| crystal | functional | remark | work of separation W$_{sep}$ [J/m²] |
|---|---|---|---|
| hexagonal Tl(10$\bar{1}$1)/rhombohedral FeBO$_{3}$(0001) interface | ML-r2SCAN+rVV10 | this method failed a lab check | 0.96 |